# Surrogate-model predictions for materials that may not exist (not first-principles results)

compound  space group  theory  C13 [GPa]
La₄SbSiS₂  P2/m, monoclinic  ML-r2SCAN+rVV10  48
Sr₂Mg₂Ti₆Mn₂Pt  P6/mmm, hexagonal  ML-DFT-r2SCAN  38
Be5Al2P  I4/mcm  ML-DFT-r2SCAN  46
Mn₂GdTaO₆  P2₁/m, monoclinic  ML-r2SCAN+U  114
YFe2Si2O9  P1  ML-r2SCAN+U+rVV10  53
Bi₂RhPd₃Ga₄  P4̄m2, tetragonal  ML-DFT-r2SCAN  91
ordered Zr₂In₀.₅Al₀.₅  C2/m, monoclinic  ML-DFT-r2SCAN  63
Sc₂Cu₄HfGe₃  I4/mcm, tetragonal  ML-DFT-r2SCAN  82
Sc₂RhAg₃Ga₄  P4̄m2, tetragonal  ML-DFT-r2SCAN  92
SrRh2Ag  Cmcm  ML-DFT-r2SCAN  58
Rh₃Si₂  R3̄m, rhombohedral  ML-DFT-r2SCAN  149
Ca₅GaSi₂  I4/mcm, tetragonal  ML-DFT-r2SCAN  25
Hf3Zn2Ga4  C2/m  ML-DFT-r2SCAN  64
SrPdSb  P6₃/mmc, hexagonal  ML-DFT-r2SCAN  31
Ba₂GeTe₄  Ama2, orthorhombic  ML-r2SCAN+rVV10  19
Mg4Mn2V8HgS21  P-1  ML-r2SCAN+rVV10  43